Estimated by a model fitted to DFT

Ga$_2$O$_3$ in C2/m, Pt hopping between interstitial positions, β-phase, charge state +1
functional: ML-estimated HSE
migration barrier: 0.64 eV

AlLaO$_3$ in R$\bar{3}$c, Fe hopping between interstitial positions, rhombohedral, charge state 0
functional: ML-estimated r²SCAN
migration barrier: 1.13 eV

rutile SnO$_2$ in P4$_2$/mnm, nearest-neighbor Be$_{Sn}$–Li$_{Sn}$ pair
functional: ML-HSE
pairing energy for (Be$_{Sn}$–Li$_{Sn}$)$^{2-}$ formed from Be$_{Sn}^{-}$ + Li$_{Sn}^{-}$ (positive if bound): 1.1 eV

o-HfO$_2$ in Pca2$_1$, nearest-neighbor Ta$_{Hf}$–Ni$_{i}$ pair
functional: estimated HSE
pairing energy for (Ta$_{Hf}$–Ni$_{i}$)$^{3-}$ formed from Ta$_{Hf}^{3-}$ + Ni$_{i}^{0}$ (positive if bound): 1.1 eV

cubic diamond (C), nearest-neighbor S$_{C}$–Sc$_{C}$ pair
functional: ML-estimated HSE
remark: shallow levels aren't counted
(0/+) level relative to the valence band maximum: 3.96 eV

Y$_2$O$_3$ in Ia$\bar{3}$, v$_{O}$-mediated Se$_{O}$ diffusion, bixbyite, charge state +2
functional: ML-estimated r²SCAN
migration barrier: 1.92 eV

4H-SiC, nearest-neighbor Ga$_{C}$–Cl$_{i}$ pair
functional: ML-estimated HSE
pairing energy for (Ga$_{C}$–Cl$_{i}$)$^{0}$ formed from Ga$_{C}^{-}$ + Cl$_{i}^{+}$ (positive if bound): 1.05 eV

diamond cubic Si in Fd-3m, Al on Si's site next to Pd on Si's site
functional: estimated HSE
pairing energy for E$_F$ = E$_v$ + E$_g$/2 (positive if bound): 0.7 eV

ordered Hf$_{0.5}$Zr$_{0.5}$O$_2$ in Pc, nearest-neighbor Ta$_{Zr}$–W$_{Hf}$ pair, atomically ordered alloy
functional: ML-predicted HSE
remark: shallow levels aren't counted
(2+/3+) level relative to the valence band maximum: 3 eV

c-In$_2$O$_3$, nearest-neighbor Si$_{In}$–In$_{i}$ pair
functional: ML-HSE
pairing energy for (Si$_{In}$–In$_{i}$)$^{2+}$ formed from Si$_{In}^{+}$ + In$_{i}^{+}$ (positive if bound): 1.3 eV

zinc-blende AlAs, nearest-neighbor Ge$_{Al}$–Be$_{i}$ pair
functional: ML-HSE
pairing energy for p-type limit, E$_F$ = E$_v$ (positive if bound): -0.89 eV

2H-WS$_2$ in P6$_3$/mmc, nearest-neighbor Re$_{W}$–Zn$_{W}$ pair
functional: ML-predicted HSE
pairing energy for (Re$_{W}$–Zn$_{W}$)$^{2-}$ formed from Re$_{W}^{0}$ + Zn$_{W}^{2-}$ (positive if bound): 1.15 eV

hafnon (HfSiO$_4$), nearest-neighbor Ga$_{Hf}$–P$_{O}$ pair
functional: estimated HSE
pairing energy for (Ga$_{Hf}$–P$_{O}$)$^{4-}$ formed from Ga$_{Hf}^{3-}$ + P$_{O}^{-}$ (positive if bound): -0.36 eV

Al$_5$Y$_3$O$_{12}$ in Ia$\bar{3}$d, W hopping between interstitial positions, garnet, charge state +1
functional: estimated HSE
migration barrier: 1.04 eV

beta-Si$_3$N$_4$ in P6$_3$/m, nearest-neighbor Na$_{Si}$–Na$_{Si}$ pair
functional: ML-estimated HSE
remark: shallow levels aren't counted
(2−/−) level relative to the valence band maximum: 1.58 eV

CdTe in F$\bar{4}$3m, v$_{Te}$-mediated S$_{Te}$ diffusion, zinc-blende, charge state +2
functional: ML-r²SCAN
migration barrier: 1.14 eV

α-BeO, nearest-neighbor Ca$_{Be}$–N$_{O}$ pair
functional: ML-estimated HSE
remark: shallow levels aren't counted
(+/2+) level relative to the valence band maximum: 0.8 eV

La$_2$O$_3$ in P$\bar{3}$m1, Pd hopping between interstitial positions, hexagonal, charge state 0
functional: ML-estimated r²SCAN
migration barrier: 0.74 eV

wurtzite GaN, nearest-neighbor P$_{Ga}$–P$_{Ga}$ pair
functional: ML-predicted HSE
pairing energy for n-type limit, E$_F$ = E$_c$ (positive if bound): 0.89 eV

B1 MgO, nearest-neighbor Na$_{Mg}$–Sr$_{Mg}$ pair
functional: ML-estimated HSE
pairing energy for (Na$_{Mg}$–Sr$_{Mg}$)$^{0}$ formed from Na$_{Mg}^{0}$ + Sr$_{Mg}^{0}$ (positive if bound): 0.4 eV

Sc2O3 in Ia-3, N migration by the interstitial mechanism, bixbyite, charge -1
functional: ML-r²SCAN
migration barrier: 1.66 eV

wurtzite AlN, nearest-neighbor Hf$_{Al}$–Mn$_{Al}$ pair
functional: surrogate HSE
pairing energy for (Hf$_{Al}$–Mn$_{Al}$)$^{0}$ formed from Hf$_{Al}^{+}$ + Mn$_{Al}^{-}$ (positive if bound): 0.75 eV

GaP in F$\bar{4}$3m, N hopping between interstitial positions, zinc-blende, charge state -1
functional: ML-predicted r²SCAN
migration barrier: 1.46 eV

tetragonal SrTiO3 in I4/mcm, S on O's site next to interstitial H
functional: estimated HSE
remark: shallow levels aren't counted
(5+/7+) level relative to the valence band maximum: 1.06 eV